# Surrogate-model predictions for real and hypothetical materials (not first-principles results)

ML-r²SCAN run on MgZnO2 [Pnma] (remark: without LO-TO splitting) finished: ω_max(Γ) = 632 cm^-1
ML-HSE run on GeO6Y3 [C2/m] finished: estimated energy gap = 4.0 eV
ML-r2SCAN+rVV10 run on C13H9BrF5N [Pc] finished: ΔHf = -0.4 eV/atom
ML-r²SCAN run on strontium selenide [Pm-3m] finished: electron band mass = 0.4 m0